Estimates for ideal, clean interfaces

Within ML-r2SCAN+rVV10, the cubic Fe3Si(111)/tetragonal Sr4As2O(001) interface (remark: this method failed a lab check: work of separation) is found to have a work of separation (WoS) of 1.66 J/m².